Surrogate-model predictions

Within ML-estimated r2SCAN meta-GGA, titanium diffusing interstitially in polar orthorhombic hafnium oxide [Pca21, #29] (neutral charge state) is found to have a migration barrier of 2.3 eV.